Rough figures, taken from calculations and perturbed at random

* m-hafnium oxide, complex of a Ca-on-Hf substitution and a F-on-O substitution (CaHf–FO): approximate HSE E_b (Ca_Hf^{2-} + F_O^{+} -> (Ca_Hf–F_O)^{-}, energy released on pairing) 1.45 eV